# Predictions of a model fitted to DFT for possibly hypothetical materials (not first-principles results)

La3SbAsO (P21/m), (010) surface by ML-r2SCAN+rVV10 -> E_surf 0.91 J m-2
amorphous Ta5Se74Te21 by ML-r2SCAN+rVV10 (remark: a learned potential made the glass) -> Young's modulus (Y) 15.1 GPa
LiScTe2 (R3m) by ML-r2SCAN+rVV10 -> predicted VBM–CBM gap 0.81 eV
GaPO4·H2O (C2/c) by ML-r²SCAN -> predicted VBM–CBM gap 5.24 eV